ML estimates for possibly hypothetical materials (not simulated directly).

Crystal  Symmetry  System  Theory  Remark  Result
MgB2  Pa-3  -  ML-TASK  -  predicted band gap 0.00 eV
amorphous Si89Ti11 oxynitride with 27% N  -  -  ML-DFT-r2SCAN  a learned potential made the glass  predicted gap with tail states 2.10 eV
single-layer MoSSe (S side down)/VN(100)  -  -  ML-r²SCAN+rVV10 with HSE06 band edges  this method failed a lab check  electron barrier 0.20 eV
a-Ti0.9Ge0.1O2/4H-SiC  -  -  ML-r²SCAN with hybrid band edges  a learned potential made the glass; this method failed a lab check  electron barrier -0.23 eV
cubic LaSc3O6  #206  La vacancy  ML-DFT-HSE06  further charges may be stable  transition level above valence band (+1/0) 1.17 eV
monoclinic BiN2F3  #11  -  ML-r²SCAN+rVV10  -  mean electron effective mass 2.15 m_e
single-layer ZrS3/ZrTe2  -  -  ML-r²SCAN+rVV10 with HSE06 band edges  this method failed a lab check  electron barrier 0.36 eV
amorphous yttrium silicon aluminum titanium oxynitride (Si/(Y+Si+Al+Ti) = 0.32, Al/(Y+Si+Al+Ti) = 0.08, Ti/(Y+Si+Al+Ti) = 0.07, N/(N+O) = 0.12)  -  -  an ML model of a learned potential  -  density 4.17 g/cm³
KF(100) (Fm-3m) deposited on Ca4Bi2O(001) (I4/mmm)  -  -  ML-r²SCAN+rVV10 with HSE06 band edges  -  valence offset (film less substrate) -6.89 eV
film of Zn3Ba on a-SiO2  -  -  ML-DFT-r2SCAN  a learned potential made the glass  unrelaxed work of separation 1.60 J/m²
CuPd(110) on top of Li3PO4(110)  -  -  ML-r²SCAN+rVV10  this method failed a lab check  work of separation 0.62 J/m²
Si(111) contacted by Sc5Si3  -  -  ML-r²SCAN with HSE06 band edges  this method failed a lab check  electron barrier 0.21 eV
TiSe2(0001) (P-3m1) grown on YPd3(111) (Pm-3m)  -  -  ML-r²SCAN+rVV10  this method failed a lab check  work of separation 1.57 J/m²
Ti5Se4(100) (I4/m) grown on SrTiO3(110) (Pm-3m)  -  -  ML-r²SCAN+rVV10  this method failed a lab check  work of separation 0.91 J/m²
rhombohedral NiAl4VO8  #160  -  ML-r²SCAN+U  -  shear modulus 100 GPa
Si(001) contacted by LaNi3  -  -  ML-r²SCAN with HSE06 band edges  this method failed a lab check  electron barrier 0.30 eV